ML estimates for materials that may not exist.

| formula | functional | electron barrier [eV] |
|---|---|---|
| Re(0001) on Nb2O5(110) (B-type pentoxide structure) | ML-r2SCAN+rVV10 with HSE06 band edges | 0.82 |